formula; symmetry; system; theory; specific surface energy [J m-2]
S2ScGa; P4/mmm; (211)-oriented surface; ML-DFT-r2SCAN; 0.4